F-43m CuCl(100) on R-3c TeO3(01-12) / ML-r2SCAN+rVV10 with HSE06 band edges / barrier height for holes going from CuCl to TeO3 2.2 eV
ZnS1−xTex (x = 0.4375)–AlAs1−xPx (x = 0.875) heterointerface grown on GaP(001) / ML-HSE06 + spin-orbit coupling (remark: this method failed a lab check) / barrier height for electrons going from ZnS0.5625Te0.4375 to AlAs0.125P0.875 -0.5 eV
I41/a BaMoO4(112) on C2/m Lu2Si2O7(010) / ML-r2SCAN+rVV10 with HSE06 band edges / barrier height for holes going from BaMoO4 to Lu2Si2O7 -0.8 eV
Sc3O2F5 (Pnma) / ML-r²SCAN (remark: without LO-TO splitting) / highest-frequency Γ mode without LO–TO splitting 672 1/cm
ErBi2O4Br (P4/mmm), Bi on Er's site / ML-r2SCAN with HSE06 band edges (remark: further charges may be stable; 4f levels left out) / (+1/0) CTL above the VBM 0.5 eV
Ni5Co2Sn2 (C2/m, no. 12) / ML-r²SCAN / predicted band gap 0.0 eV
BaZrN2 (P4/nmm), Y on Ba's site / ML-DD-RSH-CAM (remark: further charges may be stable) / (0/-1) CTL above the VBM 2.8 eV
C10H10BBr3CuF4P2S2 (P-1, no. 2) / ML-r2SCAN+rVV10 / effective mass of electrons 14 mₑ
amorphous Zn-Pb-W-O (cation ratio Zn:Pb:W = 67:23:10) / ML-r2SCAN+rVV10 (remark: a learned potential made the glass) / E 54 GPa
CdTe(110) with a ScIr2 overlayer / ML-r²SCAN / interface energy E_int 0.6 J/m2
Ni(111)/WSi2N4 monolayer junction / ML-r2SCAN+rVV10 with HSE06 band edges (remark: this method failed a lab check) / n-type Schottky barrier 0.8 eV
In0.125Al0.3125Ga0.5625N–MgxZn1−xO (x = 0.375) heterointerface grown on GaN(0001) / ML-HSE06 + spin-orbit coupling (remark: this method failed a lab check) / barrier height for electrons going from In0.125Al0.3125Ga0.5625N to Mg0.375Zn0.625O 0.2 eV
amorphous Li-doped La2O3 (24 cation % Li) / ML-r²SCAN (remark: a learned potential made the glass) / total dielectric constant (electronic + ionic) 24
amorphous arsenic-antimony-sulfur (16 at.% As, 30 at.% Sb and 54 at.% S) / ML-r2SCAN+rVV10 (remark: a learned potential made the glass) / density 4.0 g cm⁻³
As(01-12)/PdSe2 monolayer junction / ML-r2SCAN+rVV10 with HSE06 band edges (remark: this method failed a lab check) / n-type Schottky barrier 0.9 eV
a-Sr0.8La0.2O1.1 on top of GaN / ML-r2SCAN with hybrid band edges (remark: a learned potential made the glass; this method failed a lab check) / barrier height for electrons going from GaN to Sr0.8La0.2O1.1 1.1 eV
ZnO(0001) with a ZrNi overlayer / ML-r2SCAN with HSE06 band edges (remark: this method failed a lab check) / n-type Schottky barrier -0.6 eV
Sb2TeSe2 (R3m), interstitial Ag / an ML model of the study of a defect (r2SCAN+rVV10, against HSE06's band edges) (remark: further charges may be stable) / ΔHf of the defect at EF = E_VBM + Eg/2 in its most favorable growth limit 0.7 eV
Cs2PuI5F (Cm) / ML-r2SCAN+U / formation energy from the elements -1.8 eV per atom
Y7Th3Sc15N14 (Cmmm) / ML-r2SCAN+rVV10 / formation energy from the elements -1.5 eV per atom
CaSiO2 (P2_1, no. 4), V_Si migration, ion charge: 3, path: the easiest / ML-HSE06 on a learned potential's paths / diffusion energy barrier 1.4 eV
RbLi6TaO6 (R-3m) / ML-r²SCAN / effective mass of electrons 3 mₑ
BiAgS (Pnma, no. 62), neutral S-site vacancy (V_S), S-rich regime / ML-r2SCAN+rVV10 / defect formation enthalpy ΔHf 1.5 eV
P63/mmc MoSe2(0001) on P63/mmc LiNbO2(0001), fit 2 / ML-r2SCAN+rVV10 (remark: this method failed a lab check) / work of separation 0.6 J/m2